{"formula": "chalcopyrite BeGeAs2", "xc": "ML-r2SCAN + spin-orbit coupling", "r2SCAN gap with SOC [eV]": 0.8}
{"formula": "CaFe", "sg": "R-3m", "xc": "ML-r2SCAN+rVV10", "interband ε_2 at 0.75 eV": 28}
{"formula": "Bi3CrO7", "sg": "P212121", "xc": "ML-r2SCAN+U and HSE06", "below-gap reflectance": 0.20}
{"formula": "Cu2ZnNiO4", "sg": "Pmn21", "xc": "ML-r²SCAN", "highest longitudinal piezoelectric constant e [C/m2]": 0.7}